These calculated values have been blurred a little, so none is exact

Q: What does approximate HSE06 hybrid DFT give for an Al substitutional on Mg adjacent to a F substitutional on O in MgO (space group #225)?
A: The E_bind ((Al_Mg–F_O)[+2] formed from Al_Mg[+1] + F_O[+1], positive = bound) is -0.21 eV.

Task: estimate the approximate HSE06 hybrid DFT result for As on Ge's site next to a vacancy of O in rutile GeO2 (space group P42/mnm).
Answer: E_bind (neutral pair from neutral constituents, positive = bound) 1.43 eV